compound; space group; system; functional; remark; formation energy with Fermi level at valence band top (charge -1) [eV]
PbO; Pbcm; In on Pb's site, in the growth that favours it most; ML-r2SCAN+rVV10 with HSE06 band edges; further charges may be stable; 3.05
ScBa2BO5; Ima2, No. 46; europium dopant on a barium site (Eu_Ba), in the growth regime where the defect forms most readily; ML-r2SCAN with HSE06 band edges; further charges may be stable; 4.30
K3NbO4; Pnma; F on O's site, in the growth that favours it most; ML-r2SCAN+rVV10 with HSE06 band edges; further charges may be stable; 6.53
GaCd2AgS4; Pmn2_1, No. 31; magnesium dopant on a gallium site (Mg_Ga), in the growth regime where the defect forms most readily; ML-r2SCAN with HSE06 band edges; further charges may be stable; 1.59
NbCuO3; C2/m, No. 12; titanium dopant on a niobium site (Ti_Nb), in the growth regime where the defect forms most readily; ML-r2SCAN with HSE06 band edges; further charges may be stable; 1.10
SiO2; I-42d, No. 122; hydrogen interstitial (H_i), in the growth regime where the defect forms most readily; ML-r2SCAN with HSE06 band edges; further charges may be stable; 8.02
δ-SrSiO3; -; nitrogen dopant on an oxygen site (N_O), in the growth regime where the defect forms most readily; ML-r2SCAN with HSE06 band edges; further charges may be stable; 4.64
Sr2V2O7; C2/m; interstitial H, in the growth that favours it most; ML-r2SCAN with HSE06 band edges; further charges may be stable; 6.04
Cu2BeSiSe4; I-42m; Al on Si's site, in the growth that favours it most; ML-r2SCAN+rVV10 with HSE06 band edges; further charges may be stable; 0.61
Cu6Hg3As4Se12; R3; La on Hg's site, in the growth that favours it most; ML-r2SCAN with HSE06 band edges; further charges may be stable; 2.90
AgTm3K2S6; P-1, No. 2; interstitial silver (Ag_i), in the growth regime where the defect forms most readily; ML-r2SCAN with HSE06 band edges; further charges may be stable; 4.64
NbAu3Te4; P-43m, No. 215; tungsten dopant on a niobium site (W_Nb), in the growth regime where the defect forms most readily; ML-r2SCAN+rVV10 with HSE06 band edges; further charges may be stable; 2.95